ML-r2SCAN gives Mg4Nb2GeAs2O16 in P1 an average electron effective mass of 1.54 mₑ.
ML-r2SCAN gives the Nb3Sn/GaN(10-10) interface an interfacial energy of 1.11 J/m2.
ML-r2SCAN gives a stack with a mixed oxide of aluminum (50%) and scandium (50%) between amorphous SiO2 and amorphous HfO2 (remark: a learned potential made the glass; this method failed a lab check; the HfO2 is largely crystalline) a shift in threshold voltage of -0.018 V.
ML-r²SCAN+rVV10 gives amorphous Al93La7 oxide (remark: a learned potential made the glass) a ρ of 3.48 g/cm³.
ML-r²SCAN+rVV10 with HSE06 band edges gives R-3c LaAlO3(10-14) contacted by Imma BaAg2(011) (remark: this method failed a lab check) an n-SBH of 0.94 eV.
ML-r²SCAN and r²SCAN+rVV10 gives Tb4Tl2Hg3Br14 in C2/m an ε_s of 9.4.
ML-r2SCAN predicts that La2PdPt4Si3 in R3m has a Drude plasma frequency of 4.17 eV.
ML-r²SCAN+rVV10 with HSE06 band edges gives F-43m InSb(100) contacted by Fm-3m Ag(100) (remark: this method failed a lab check) an n-SBH of -0.05 eV.
ML-r²SCAN+rVV10 gives 2L-CoGeSe3 (remark: this method failed a lab check) a separation work of 0.306 J/m2.
ML-r2SCAN predicts that Re3AlO in P-3m1 has a bulk modulus B_0 of 207 GPa.
ML-r²SCAN+rVV10 with HSE06 band edges predicts that a N_Te center in BiSb3Te6 in R-3m (growth conditions most conducive to defect formation) (remark: further charges may be stable) has a formation energy ΔE_f with the Fermi level at the center of the bandgap of 2.90 eV.
ML-HSE06+SOC predicts that an InxGa1−xAs (x = 0.3125)/Al0.6875Ga0.3125As0.4375P0.5625 heterostructure on a (001) AlP substrate (remark: this method failed a lab check) has a conduction band lineup (second layer measured from the first layer) of 0.09 eV.
ML-PBEsol gives Ta13Pt2 in P3 a bulk modulus B_0 of 227 GPa.
ML-HSE06+SOC predicts that a Si1−xGex (x = 0.125)/InxAl1−xP (x = 0.3125) heterostructure on a (001) Si0.25Ge0.75 substrate (remark: this method failed a lab check) has a valence band lineup (first layer measured from the second layer) of 0.68 eV.
ML-r²SCAN+rVV10 predicts that amorphous Hf29.4Al4.8O65.9 (remark: a learned potential made the glass) has a ρ of 8.86 g/cm³.
ML-r2SCAN gives BGa3N4 in Cmc2_1 an average LTC at 300 K excluding isotope scattering, from r2SCAN Boltzmann transport calculations of 62 W m-1 K-1.
ML-r2SCAN predicts that a dilute Sn solute in Ca in Im-3m has a solution energy referenced to the solute's elemental chemical potential of -1.38 eV.
ML-r²SCANh gives Ga5SnIrSi2O8S in I4 a clamped-ion dielectric permittivity ε(∞) of 4.94.
ML-r2SCAN predicts that CoSi64 in P-43m has a rigidity modulus of 63 GPa.
an ML model of a dielectric-dependent hybrid+SOC predicts that β-Al0.25In0.25Ga1.5O3/β-Al1.25In0.5Ga0.25O3 on β-Ga2O3(010) (remark: this method failed a lab check) has a valence band lineup (first layer measured from the second layer) of 0.16 eV.
ML-r2SCAN predicts that Th2HfTe6 in R-3 (T/K = 300) has a κ_L (isotopically pure) of 1.83 W m-1 K-1.
ML-r²SCAN+rVV10 gives CdAl4As4Se (11-20) in R3m (from the bulk band edges) an IP of 5.57 eV.
ML-r²SCAN, quasi-harmonic to first order gives Y5As4Te in Immm a r2SCAN-calculated average linear thermal expansivity at T = 300 K of 10.3 ppm/°C.
ML-r2SCAN gives CdNi/ZrO2 (remark: a learned potential made the glass; this method failed a lab check) an EWF of 3.89 eV.